Predictions of a model fitted to DFT for real and hypothetical materials (not calculations)

ML-r²SCAN gives intermetallic Ta11ReAu24 in Pnna a volumetric mass density of 18.5 g/cm3.

ML-r²SCAN gives intermetallic TiFe4Zn in F-43m a Fermi-level spin polarization of -36 %.

ML-r²SCAN gives yttrium nickel selenide (Y7Ni2Se2) in Imm2 an elastic modulus c44 of 30.9 GPa.

ML-r²SCAN predicts that lutetium bismuth oxide (LuBi3O6) in R-3 (at 300 K) has a lattice thermal conductivity κL of 1.74 W/mK.

ML-DFT-LDA predicts that magnesium silicide (MgSi) in P212121 has a D(EF) of 0.239 per eV per atom.

ML-r²SCAN gives La6Rh2InN in R3 a R at λ = 450 nm of 45.7 %.

ML-r²SCAN gives intermetallic Sr5Cr2 in C2/c a D(EF) of 0.70 per eV per atom.

ML-r²SCAN gives ZrSc6Nb5GaC14Se3 in Cmmm an energy width ΔE of the hyperbolic window of 0.120 eV.